Surrogate-model predictions

Within estimated r2SCAN+rVV10, hexagonal Co (0001) on a cubic Laves phase YPt<sub>2</sub> (111) substrate is found to have an ideal work of separation (W<sub>sep</sub>) of 3.32 J m-2.
Within estimated r2SCAN+rVV10, hexagonal MnTe (0001) on a cubic Rb<sub>2</sub>TeCl<sub>6</sub> (111) substrate is found to have an ideal work of separation (W<sub>sep</sub>) of 0.19 J m-2.
Fm-3m Al(100) on I-4 Zr3Te(110) was studied in estimated r2SCAN+rVV10, where its ideal work of separation (W<sub>sep</sub>) equals 3.57 J m-2.
a film of BaNiO3(11-20) on TlBiTe2(10-14) was studied in estimated r2SCAN+rVV10, where its ideal work of separation (W<sub>sep</sub>) equals 0.8 J m-2.
Within estimated r2SCAN+rVV10, stannite-type Ag<sub>2</sub>ZnSnS<sub>4</sub> (001) on an orthorhombic Bi<sub>2</sub>TeO<sub>5</sub> (100) substrate is found to have an ideal work of separation (W<sub>sep</sub>) of 0.42 J m-2.
Within estimated r2SCAN+rVV10, P63/mmc Ru(10-11) on I-43d Cu15Si4(110) is found to have an ideal work of separation (W<sub>sep</sub>) of 4.62 J m-2.
Within estimated r2SCAN+rVV10, orthorhombic Ta<sub>5</sub>B<sub>6</sub> (010) on a trigonal MgBr<sub>2</sub> (0001) substrate (remark: this method failed a lab check: work of separation) is found to have an ideal work of separation (W<sub>sep</sub>) of 0.32 J m-2.
F-43m AlSb(110) on Fm-3m GeTe(110) was studied in estimated r2SCAN+rVV10, where its ideal work of separation (W<sub>sep</sub>) equals 0.9 J m-2.
Within estimated r2SCAN+rVV10, β-Co (100) on a TaN (11-20) [P-6m2] substrate is found to have an ideal work of separation (W<sub>sep</sub>) of 3.97 J m-2.
Within estimated r2SCAN+rVV10, Fm-3m Al(100) on Fd-3m Gd2Ti2O7(100) (remark: this method failed a lab check: work of separation) is found to have an ideal work of separation (W<sub>sep</sub>) of 1.37 J m-2.
Cmcm TaB(010) on P-421c Pd4S(001) was studied in estimated r2SCAN+rVV10, where its ideal work of separation (W<sub>sep</sub>) equals 5.44 J m-2.
P-6m2 WN(10-12) on Cmc21 K2Se3(110) was studied in estimated r2SCAN+rVV10 (remark: this method failed a lab check: work of separation), where its ideal work of separation (W<sub>sep</sub>) equals 1.74 J m-2.
Within estimated r2SCAN+rVV10, P63/mmc Tm(10-11) on C2/m CuAl(11-2) is found to have an ideal work of separation (W<sub>sep</sub>) of 3.05 J m-2.
Fm-3m HgPo(110) on I41/amd Sn(100) was studied in estimated r2SCAN+rVV10, where its ideal work of separation (W<sub>sep</sub>) equals 0.94 J m-2.
Within estimated r2SCAN+rVV10, orthorhombic CuSe<sub>2</sub> (101) on a half-Heusler TaRuSb (100) substrate (remark: this method failed a lab check: work of separation) is found to have an ideal work of separation (W<sub>sep</sub>) of 2.36 J m-2.
trigonal Ni<sub>2</sub>In<sub>3</sub> (01-11) on a cubic ScAuSn (100) substrate was studied in estimated r2SCAN+rVV10 (remark: this method failed a lab check: work of separation), where its ideal work of separation (W<sub>sep</sub>) equals 1.97 J m-2.
Al<sub>3</sub>Sc (111) in contact with ZrN (001) was studied in estimated r2SCAN+rVV10 (remark: this method has passed no lab check, and failed one on pairs that react), where its separation work equals 1.83 J m-2.
anti-ThCr2Si2-type Gd<sub>2</sub>BiO<sub>2</sub> (101) on an orthorhombic BaCu<sub>2</sub>S<sub>2</sub> (101) substrate was studied in estimated r2SCAN+rVV10 (remark: this method failed a lab check: work of separation), where its ideal work of separation (W<sub>sep</sub>) equals 1.49 J m-2.
orthorhombic Hf<sub>3</sub>AlN (001) on an α-Al (110) substrate was studied in estimated r2SCAN+rVV10, where its ideal work of separation (W<sub>sep</sub>) equals 2.75 J m-2.
Within estimated r2SCAN+rVV10, rhombohedral MoB<sub>2</sub> (10-11) on a hexagonal Nb<sub>2</sub>GaC (10-10) substrate is found to have an ideal work of separation (W<sub>sep</sub>) of 3.12 J m-2.
Within estimated r2SCAN+rVV10, cubic RuAl (110) on a cubic TmAu (111) substrate is found to have an ideal work of separation (W<sub>sep</sub>) of 3.14 J m-2.
Within estimated r2SCAN+rVV10, hexagonal WN (10-10) on a tetragonal Cu<sub>2</sub>S (101) substrate (remark: this method failed a lab check: work of separation) is found to have an ideal work of separation (W<sub>sep</sub>) of 0.69 J m-2.
Within estimated r2SCAN+rVV10, α-W (100) on a rhombohedral RbLaSe<sub>2</sub> (0001) substrate (remark: this method failed a lab check: work of separation) is found to have an ideal work of separation (W<sub>sep</sub>) of 0.28 J m-2.
Within estimated r2SCAN+rVV10, Sr (111) in contact with C49-structured TiSi<sub>2</sub> (111) (remark: this method has passed no lab check, and failed one on pairs that react) is found to have a separation work of 1.73 J m-2.